Machine-learning estimates, not calculations

crystal & space group & case & functional & migration barrier [eV] \\
\hline
hafnia (HfO$_2$) & P2$_1$/c, no. 14 & interstitial nitrogen diffusion, monoclinic, q = -3 & estimated DFT-r2SCAN & 2.29 \\
silicon carbide (SiC) & P6$_3$mc, no. 186 & vacancy-mediated oxygen diffusion on the carbon sublattice, 4H, q = -1 & ML-predicted DFT-HSE06 & 3.49 \\